Estimates from a network trained on simulations for possibly hypothetical materials (not simulated directly):

Crystal, Symmetry, Theory, Enthalpy of formation [eV/atom]
tetragonal Ag2MgGe, "P4/mmm, tetragonal", ML-DFT-r2SCAN, -0.01
monoclinic Zr2MnTl2S6, "C2/m, monoclinic", ML-r2SCAN+rVV10, -1.34
rhombohedral La8As4PSe3, "R-3m, rhombohedral", ML-r2SCAN+rVV10, -2.07
hexagonal Au2Ti, "P6222, hexagonal", ML-DFT-r2SCAN, -0.42
Na6AgBr8, Fm-3m, ML-r2SCAN+rVV10, -1.48
tetragonal Ga9CoCe2Ge2, "P4/nmm, tetragonal", ML-DFT-r2SCAN, -0.41
monoclinic KNdS2O8, "C2/m, monoclinic", ML-DFT-r2SCAN, -2.26
tetragonal ordered TlAs0.75P0.25, "P-4m2, tetragonal", ML-DFT-HSE06, 0.09
orthorhombic Co9Cr2HfB3, "Pmma, orthorhombic", ML-DFT-r2SCAN, -0.17
tetragonal Hf3Ca6Sr2Ge5P16, "P-4m2, tetragonal", ML-DFT-r2SCAN, -0.92
BaAl2O3(TeO3), Pm, ML-DFT-r2SCAN, -2.63
Ba2Au6Si3, P-62m, ML-DFT-r2SCAN, -0.48
Bi2CuSe4, Pnma, ML-r2SCAN+rVV10, -0.28
rhombohedral Ga14Al7Ti18, "R-3m, rhombohedral", ML-DFT-r2SCAN, -0.49
monoclinic Mo2ReNbS6Cl2, "P21/m, monoclinic", ML-r2SCAN+rVV10, -1.08
Pd2CrIr2, R-3m, ML-DFT-r2SCAN, -0.07
orthorhombic K2Sr2O5, "Ima2, orthorhombic", ML-DFT-r2SCAN, -1.80
K6La4ZrPa3Se15, P2/m, ML-r2SCAN+rVV10, -1.84
triclinic Ca8Ga6S19, "P1, triclinic", ML-DFT-r2SCAN, -1.54
orthorhombic V4GdLa3O16, "C222, orthorhombic", ML-DFT-r2SCAN, -3.27
tetragonal Ga4Pt3Pd, "I4/mmm, tetragonal", ML-DFT-r2SCAN, -0.60
hexagonal GaPt4Pr, "P-6m2, hexagonal", ML-DFT-r2SCAN, -0.94
orthorhombic SnTiAs2, "Pnnm, orthorhombic", ML-r2SCAN+rVV10, -0.50
orthorhombic GaIr3Y4, "Pmm2, orthorhombic", ML-DFT-r2SCAN, -0.84
Bi2FeNi3, P63/mmc, ML-DFT-r2SCAN, 0.10
monoclinic FeTeO4F, "C2/c, monoclinic", ML-r2SCAN+U, -1.43
monoclinic GeNbO, "P21, monoclinic", ML-DFT-r2SCAN, -1.44
orthorhombic ordered K0.25Na0.25Li1.5Si2O5, "P21212, orthorhombic", ML-r2SCAN+rVV10, -2.84
cubic TlMoHf2, "Fm-3m, cubic", ML-DFT-r2SCAN, -0.01
trigonal FS, "P-3m1, trigonal", ML-DFT-r2SCAN, -1.00
monoclinic AuPtMo3Se4S4, "P2/m, monoclinic", ML-optB86b-vdW, -0.56
Hf4AuC3, P63/mmc, ML-DFT-r2SCAN, -0.94